These calculated values have been blurred a little, so none is exact

Crystal, System, Theory, Remark, Binding energy (attraction positive) for Ga_Hf(-1) + W_Hf(-3) → Ga_Hf–W_Hf(-4) [eV]
"Hf0.5Zr0.5O2 in hafnia's polar orthorhombic form, with Hf and Zr in alternate (001) planes", nearest-neighbor pair of W at a Hf site and substitutional Ga on the Hf sublattice, approximate HSE06, some electrons of Ga_Hf–W_Hf(-4) may be the host's own; some electrons of W_Hf(-3) may be the host's own; a level of Ga_Hf–W_Hf may be missing, -0.36